# Learned estimates of DFT results

crystal & theory & remark & hole barrier from the first layer into the second [eV] \\
\hline
In$_{0.5625}$Al$_{0.1875}$Ga$_{0.25}$As/In$_{0.5625}$Ga$_{0.4375}$As$_{0.8125}$P$_{0.1875}$ heterostructure grown on ZnTe(001) & ML-HSE06 + spin-orbit coupling & this method failed a lab check & -0.07 \\
InGaSb (18.75% In)/In$_{0.6875}$Ga$_{0.3125}$As$_{0.5625}$Sb$_{0.4375}$ heterostructure grown on GaSb(110) & ML-HSE06 + spin-orbit coupling & this method failed a lab check & 0.33 \\
In0.5Ga0.5As0.3125P0.6875/In0.125Ga0.875As0.75P0.25 on In0.3125Al0.6875P(001) & ML-HSE06 + spin-orbit coupling & this method failed a lab check & -0.15 \\
GaAs0.3125Sb0.6875/In0.6875Ga0.3125As0.5P0.5 on GaAs(001) & ML-HSE06 + spin-orbit coupling & this method failed a lab check & 0.88 \\
In0.9375Ga0.0625As/In0.5Al0.5Sb on In0.875Al0.125As(001) & ML-HSE06 + spin-orbit coupling & this method failed a lab check & -0.63 \\
In$_{0.375}$Al$_{0.125}$Ga$_{0.5}$As$_{0.375}$Sb$_{0.625}$/InAs heterostructure grown on GaAs(001) & ML-HSE06 + spin-orbit coupling & this method failed a lab check & 0.55 \\
GaSb/CdTe heterostructure grown on GaAs(001) & ML-HSE06 + spin-orbit coupling & this method failed a lab check & 0.61 \\
In$_{0.625}$Al$_{0.25}$Ga$_{0.125}$As/In$_{0.5}$Al$_{0.5}$As$_{0.5}$P$_{0.5}$ heterostructure grown on InP(001) & ML-HSE06 + spin-orbit coupling & this method failed a lab check & 0.29 \\
GaAs$_{0.125}$P$_{0.625}$Sb$_{0.25}$/In$_{0.25}$Ga$_{0.75}$As$_{0.75}$Sb$_{0.25}$ heterostructure grown on GaAs(110) & ML-HSE06 + spin-orbit coupling & this method failed a lab check & -0.44 \\
InAlP (6.25% In)/InGaP (6.25% In) heterostructure grown on GaAs(001) & ML-HSE06 + spin-orbit coupling & this method failed a lab check & -0.56 \\
MgHgSe (81.25% Mg)/InAsP (68.75% P) heterostructure grown on GaP(001) & ML-HSE06 + spin-orbit coupling & this method failed a lab check & -1.07 \\
In$_{0.125}$Ga$_{0.875}$As$_{0.1875}$Sb$_{0.8125}$/Al$_{0.875}$Ga$_{0.125}$As$_{0.625}$Sb$_{0.375}$ heterostructure grown on InP(001) & ML-HSE06 + spin-orbit coupling & this method failed a lab check & 0.82 \\
Ge0.90625Sn0.09375/Si0.875Ge0.125 on Si0.125Ge0.875(001) & ML-HSE06 + spin-orbit coupling & this method failed a lab check & 0.73 \\
ZnCdSe (18.75% Zn)/SiGe (75% Ge) heterostructure grown on InP(001) & ML-HSE06 + spin-orbit coupling & this method failed a lab check & -1.22 \\
InAlAs (75% In)/CdSeTe (12.5% Te) heterostructure grown on GaSb(001) & ML-HSE06 + spin-orbit coupling & this method failed a lab check & 0.55 \\
AlAsP (68.75% P)/InGaAs (62.5% In) heterostructure grown on GaAs(001) & ML-HSE06 + spin-orbit coupling & this method failed a lab check & -0.99 \\
In0.5Ga0.5P/Zn0.5625Mg0.4375Se on AlAs0.8125Sb0.1875(001) & ML-HSE06 + spin-orbit coupling & this method failed a lab check & 0.87 \\
Zn$_{0.875}$Mg$_{0.125}$S$_{0.9375}$Te$_{0.0625}$/In$_{0.3125}$Al$_{0.6875}$As$_{0.625}$P$_{0.375}$ heterostructure grown on In$_{0.125}$Al$_{0.875}$As(001) & ML-HSE06 + spin-orbit coupling & this method failed a lab check & -0.64 \\
Zn$_{0.0625}$Mg$_{0.9375}$S$_{0.4375}$Se$_{0.5625}$/GaP heterostructure grown on In$_{0.875}$Al$_{0.125}$P(001) & ML-HSE06 + spin-orbit coupling & this method failed a lab check & -1.71 \\
In0.4375Ga0.5625Sb/In0.4375Al0.375Ga0.1875Sb on In0.0625Al0.9375P(001) & ML-HSE06 + spin-orbit coupling & this method failed a lab check & 0.21 \\
In0.1875Al0.25Ga0.5625As/Al0.625Ga0.375As0.625P0.375 on AlAs(110) & ML-HSE06 + spin-orbit coupling & this method failed a lab check & 0.41 \\
InAlN (18.75% In)/AlGaN (56.25% Al) heterostructure grown on ZnO(10$\bar{1}$0) & ML-HSE06 + spin-orbit coupling & this method failed a lab check & -0.07 \\
In$_{0.1875}$Al$_{0.1875}$Ga$_{0.625}$As/AlGaAs (56.25% Al) heterostructure grown on GaAs(110) & ML-HSE06 + spin-orbit coupling & this method failed a lab check & 0.32 \\
In0.5625Al0.3125Ga0.125P/GaAs0.6875Sb0.3125 on InP(001) & ML-HSE06 + spin-orbit coupling & this method failed a lab check & -0.79 \\